These calculated values have been blurred a little, so none is exact

rutile SnO2, Zn on Sn's site next to interstitial H / approximate HSE06 (remark: the host may rearrange around Zn_Sn–H_i(+1)) / reaction energy gain for Zn_Sn(0) + H_i(+1) → Zn_Sn–H_i(+1) 0.98 eV
BeO [P63mc], S migration by the interstitial mechanism, wurtzite, charge -2 / approximate r2SCAN / activation energy for migration (in all three dimensions) 3.69 eV
polar orthorhombic HfO2, 1NN complex of a vacancy left by a missing O atom with the Mg_Hf substitutional defect / approximate HSE06 / pair binding energy at total charge -2 -0.16 eV
rutile GeO2, Si-on-Ge substitution directly beside Ga at a site normally held by Ge / approximate HSE06 / energy of the +1/0 transition above the valence band top -0.06 eV
rock-salt MgO, first-neighbour pair formed by an empty O lattice site and the Ti-on-Mg substitution / approximate HSE06 (remark: Ti_Mg–v_O(+4) may not be converged) / pair binding energy at total charge +4 -2.13 eV
Ge [Fd-3m], migration of interstitial Cu, diamond-cubic, charge +1 / approximate r2SCAN (remark: The lowest form's or the saddle's largest moves, in the smaller cell and then in HSE06, add up to over 0.8 Å, so HSE06's value is less sure) / energy barrier for diffusion (excluding formation) (in all three dimensions) 0.11 eV
zinc-blende InP [F-43m], C-on-P substitution and a single Si atom replacing In side by side / approximate HSE06 / binding energy (positive if they attract) (Fermi level at mid-gap) 0.41 eV
romarchite (SnO), N occupying one O site in the first coordination shell of a single In atom replacing Sn / approximate HSE06 / transition level above valence band (0/-1) 0.5 eV